Estimated by a model fitted to DFT

alpha-quartz SiO2 (space group P3221), C on O's site next to interstitial Be
functional: ML-predicted HSE
binding energy (positive if they attract) (C_O(0) + Be_i(0) → C_O–Be_i(0)): 4.39 eV

4H-carborundum, complex formed by aluminum replacing carbon and beryllium replacing carbon (Al_C–Be_C)
functional: surrogate HSE
binding energy (positive if they attract) (Al_C(-1) + Be_C(-2) → Al_C–Be_C(-3)): -1 eV

m-hafnium(IV) oxide, complex formed by aluminum replacing hafnium and an interstitial vanadium atom
functional: ML-estimated HSE
remark: shallow levels aren't counted
transition level above valence band (+3/+2): 0.04 eV